Machine-learning estimates, not calculations

With ML-predicted r2SCAN+rVV10, we obtain for a hexagonal Co(0001)/trigonal Ta$_2$C(01$\bar{1}$1) stack a W$_{sep}$ of 4.15 J m-2.